Surrogate-model predictions

alpha-Al2O3 (R-3c), Re on Al's site next to interstitial Mn / surrogate HSE06 (remark: shallow levels aren't counted) / +3/+2 level below the conduction band minimum 5.39 eV
ZB InP, N on P's site next to W on In's site / ML-estimated HSE06 (remark: shallow levels aren't counted) / +1/0 level below the conduction band minimum 0.15 eV
HfZrO4 (Pc), N-on-O substitution adjacent to one O atom in an interstitial position, an ordered alloy / estimated HSE06 (remark: shallow levels aren't counted) / charge transition level (+1/-1) below the conduction band minimum 3.02 eV
diamond, Be substituting for C and Ag substituting for C side by side / ML-estimated HSE06 (remark: shallow levels aren't counted) / -1/-2 thermodynamic level below the CBM 2.14 eV
α-quartz SiO2, Cu_i-Li_i pair / ML-HSE06 (remark: shallow levels aren't counted) / energy of the +2/0 transition below the conduction band bottom 3.4 eV
A-type La2O3, one Be atom in place of a host La atom and an extra Mn atom between lattice sites side by side / ML-estimated HSE06 (remark: shallow levels aren't counted) / +3/+2 level below the conduction band minimum 3.67 eV
zinc-blende GaAs, nearest-neighbour pair of one Na atom in place of a host Ga atom and an extra Li atom between lattice sites / ML-estimated HSE06 (remark: shallow levels aren't counted) / 0/-1 thermodynamic level below the CBM 1.31 eV
monoclinic HfO2, nearest-neighbor pair of an extra, interstitial fluorine atom and niobium replacing a hafnium atom / ML-estimated HSE06 (remark: shallow levels aren't counted) / charge transition level (+1/0) below the conduction band minimum 4.79 eV